| Crystal | Space group | System | Theory | Remark | Result |
|---|---|---|---|---|---|
| (10-1) Cu1 La2 Ni1 O5 surface | C2/m | - | an ML model of the study of adsorption in HSE06+D4 (starting from r²SCAN's structures) | - | ΔE_ads of H (HSE06-D4) -1.30 eV |
| non-crystalline germanium-arsenic-sulfur (34 at.% Ge, 32 at.% As and 34 at.% S) | - | - | ML-HSE06 | a learned potential made the glass | predicted electronic band gap ignoring tail states 1.87 eV |
| TaCr2 on c-BN(110) | - | - | ML-r²SCAN with HSE06 band edges | this method failed a lab check | n-SBH 3.05 eV |
| Pnma Ni2Si(001) on P4/nmm LaCuOSe(100) | - | - | ML-r²SCAN+rVV10 with HSE06 band edges | this method failed a lab check | n-SBH 1.66 eV |
| Li5Tm3In2Te5Se5 | P-4 | - | ML-r²SCAN+rVV10, without spin-orbit coupling, averaged at 300 K, over all directions | - | average hole effective mass 0.64 m_0 |
| P-6m2 tungsten carbide (10-10) contact on P21 HZO(001) [ferroelectric hafnia (100)] | - | - | ML-r²SCAN+rVV10 with HSE06 band edges | this method failed a lab check | n-SBH 2.09 eV |
| (2-1-11) Cr2 N6 Pu1 V1 surface | P-31m | - | ML-r²SCAN | - | E_vac − E_F 4.63 eV |
| (010) Ag2 Se1 surface | Cmcm | from the bulk band edges | ML-r²SCAN | - | VBM depth below vacuum 5.82 eV |
| AlB2-type YSi2 | - | Si–Y antisite pair, charge: 0 | ML-r²SCAN | - | close anti-site pair energy 3.87 eV |
| amorphous Y69Si31 oxide | - | - | an ML model of a learned potential | - | density 4.44 g/cm3 |
| Cs2 Se3 | Cmc21 | - | ML-optB86b-vdW | - | heat of formation -0.88 eV/atom |
| Au1 O1 Ra1 | I4/mmm | - | ML-r²SCAN | - | heat of formation -1.56 eV/atom |
| non-crystalline Al20.4Nb8.8Ga7.3O63.5 | - | - | ML-r²SCAN | a learned potential made the glass | ε(0) 12.1 |
| amorphous Ge19Sb16S43Se22 | - | - | ML-r²SCAN | a learned potential made the glass | ε(0) 10.4 |
| Ac1 Br1 N2 Pu1 | P21/m | - | ML-r²SCAN | - | bulk modulus 58 GPa |
| P4/mmm CuAu(110) contact on 4H silicon carbide (0001)A | - | - | ML-r²SCAN+rVV10 with HSE06 band edges | this method failed a lab check | n-SBH 1.78 eV |
| amorphous SiO2/HfO2 with a mixed-oxide dipole layer (75% Sn, 25% Zr) | - | - | ML-r²SCAN | a learned potential made the glass; this method failed a lab check; the HfO2 is largely crystalline | Vth change -0.057 V |
| Br3 K1 Ni1 | Pnma | - | ML-HSE06 | - | predicted electronic band gap 3.47 eV |
| crystalline SnW on amorphous Al2O3 with 4.5 O/nm² between them | - | - | ML-r²SCAN | a learned potential made the glass; this method failed a lab check | effective work function 4.64 eV |
| Gd2 In2 Mo4 Ni2 O21 V2 | P-1 | - | ML-r²SCAN+U and HSE06 | - | static dielectric constant 25.3 |
| Co1 Rh1 Sb2 Ti2 | Pm | - | ML-HSE06 | - | predicted electronic band gap 1.37 eV |
| Ta2P2H20SN12O | Pca21 | - | ML-r²SCAN, without spin-orbit coupling, over all directions | - | CBM effective mass 5.9 m_0 |
| (10-13) C4 N3 Zr2 surface | P63/mmc | - | ML-r²SCAN | - | surface energy per unit area 0.99 J m-2 |
| non-crystalline germanium-selenium-sulfur (28 at.% Ge, 34 at.% Se and 38 at.% S) | - | - | ML-r²SCAN+rVV10 | a learned potential made the glass | Young's modulus 13.2 GPa |
| Cd4 Se1 Te3 | P42/m | - | ML-r²SCAN+rVV10 | - | heat of formation -0.50 eV/atom |
| non-crystalline zirconium-silicon (57 at.% Zr and 43 at.% Si, mass density 2.318 g cm⁻³) | - | - | ML-r²SCAN+rVV10 | a learned potential made the glass | formation energy -0.57 eV/atom |
| P-4m2 AlGaAs2(112) [zincblende (110)] deposited on Fm-3m titanium carbide (100) | - | - | ML-r²SCAN+rVV10 | this method failed a lab check | work of separation W_sep 1.14 J m-2 |
| Ni1 Pd1 Te1 | P213 | - | ML-r²SCAN | - | heat of formation -0.17 eV/atom |
| As1 Fe1 O5 Sr1 | C2/c | - | ML-r²SCAN+U and HSE06 | - | static dielectric constant 13.5 |
| P1 Ru1 Ti1 | Pnma | neutral Ru-site vacancy, in the ruthenium-rich limit | ML-r²SCAN | - | formation enthalpy 1.34 eV |
| lead(001) in contact with Al-ended Nb2AlC(0001) | - | - | ML-r²SCAN+rVV10 | this method failed a lab check | work of separation W_sep 1.50 J m-2 |
| strontium(111) in contact with calcium tungstate (001) | - | - | ML-r²SCAN+rVV10 | this method failed a lab check | work of separation W_sep 0.93 J m-2 |